ML-r2SCAN+rVV10 gives IrS₂ in bilayer form (remark: this method failed a lab check) a work of separation of 0.56 J/m2.

ML-r2SCAN+rVV10 gives bilayer Ta3IrSe8 (remark: this method failed a lab check) a work of separation of 0.34 J/m2.

ML-r2SCAN+rVV10 predicts that PtBr₄ in bilayer form (remark: this method failed a lab check) has a work of separation of 0.23 J/m2.

ML-r2SCAN+rVV10 gives Pt₃Te₄ in bilayer form (remark: this method failed a lab check) a work of separation of 0.63 J/m2.